Surrogate-model predictions

Crystal	Functional	Remark	Work of separation [J/m²]
cubic ZnAl2O4 (100) with a cubic Al (110) overlayer	ML-estimated r2SCAN+rVV10	this method failed a lab check: work of separation	2.31